Estimates, from a fitted model

ML-estimated highest zone-centre phonon frequency [cm⁻¹]
NaLa(MoO4)2: 906
Gd2NCoO6 [P21/c]: 984
BaSb2O4: 716
GaKP2Se2O11: 1119
Zn<sub>0.45</sub>Be<sub>0.55</sub>Se: 513
Fe<sub>2</sub>Ge<sub>2</sub>Ir: 310
LiFeSb: 305
Sr2NaClO6: 904
PtHg<sub>3</sub>Se<sub>5</sub>: 226
MoCoVO<sub>7</sub> [No. 2]: 1001
NiCo2Se4: 281
Br<sub>6</sub>CuPb<sub>2</sub>: 213
Mn7As4Br2O16: 843
CoAl<sub>2</sub>Ba<sub>6</sub>Te<sub>8</sub>Br<sub>4</sub>: 304
SnAg<sub>2</sub>BeO<sub>4</sub>: 818
PtKEuGe<sub>2</sub>: 243
Co<sub>3</sub>Pb<sub>2</sub>Se<sub>2</sub>: 271
CaIr<sub>0.92</sub>Pt<sub>0.08</sub>O<sub>3</sub>: 677
Nb<sub>0.2</sub>Ta<sub>0.8</sub>P [No. 109]: 416
Cr<sub>2</sub>GaRbO<sub>8</sub>: 977
NiNa<sub>3</sub>PCS<sub>7</sub>: 1025
FeRbKC<sub>2</sub>: 1349
BiK<sub>3</sub>Cl<sub>6</sub>: 254
Ba5SrSb2Te2O9: 671